Surrogate-model predictions

ML-r2SCAN+rVV10 run on YbPd (111)/Li2S (111) (remark: this method failed a lab check: work of separation) finished: work of separation = 0.84 J/m^2
ML-r2SCAN+rVV10 run on Co2AlSi2 (01-11)/VFeSb (100) (remark: this method failed a lab check: work of separation) finished: work of separation = 2.98 J/m^2
ML-r2SCAN+rVV10 run on Hf (0001)/ScTaO4 (010) (remark: this method failed a lab check: work of separation) finished: work of separation = 1.81 J/m^2
ML-r2SCAN+rVV10 run on Mg3NF3 (100)/MgO (100) finished: work of separation = 2.1 J/m^2
ML-r2SCAN+rVV10 run on Hf5Ge3 (10-10)/HfGeTe4 (010) (remark: this method failed a lab check: work of separation) finished: work of separation = 1.76 J/m^2
ML-r2SCAN+rVV10 run on Pm-3m LuPd(110) on Fd-3m YNi2(100) finished: work of separation = 2.94 J/m^2
ML-r2SCAN+rVV10 run on P212121 BaGeO3(001) on Pnma TaVO5(101) finished: work of separation = 0.58 J/m^2
ML-r2SCAN+rVV10 run on HoTe (100)/TaN (11-20) (P-62m) finished: work of separation = 1.8 J/m^2
ML-r2SCAN+rVV10 run on Ir (100)/Na3Sb (10-10) (remark: this method failed a lab check: work of separation) finished: work of separation = 1.83 J/m^2
ML-r2SCAN+rVV10 run on Hf5Te4 (110)/HoHg (110) finished: work of separation = 1.55 J/m^2
ML-r2SCAN+rVV10 run on HoTe (100)/K2PtCl4 (001) (remark: this method failed a lab check: work of separation) finished: work of separation = 0.39 J/m^2
ML-r2SCAN+rVV10 run on HfTe2 (0001)/Ba2ZnN2 (101) (remark: this method failed a lab check: work of separation) finished: work of separation = 0.55 J/m^2
ML-r2SCAN+rVV10 run on Al (110)/CuScO2 (10-10) (remark: this method failed a lab check: work of separation) finished: work of separation = 1.08 J/m^2
ML-r2SCAN+rVV10 run on Ag (110)/Cu2O (111) (remark: this method failed a lab check: work of separation) finished: work of separation = 1.66 J/m^2
ML-r2SCAN+rVV10 run on MoSe2 (0001)/PbS (110) finished: work of separation = 0.4 J/m^2
ML-r2SCAN+rVV10 run on WSi2 (001)/CrB4 (100) finished: work of separation = 4.52 J/m^2